Machine-learning estimates, not calculations

With estimated r²SCAN+rVV10, we obtain for α-cristobalite-type SiO$_2$ (001) covered by CuPd (110) (remark: this method failed a lab check: a work of adhesion's change between two substrates) a work of separation of 1.58 J/m2.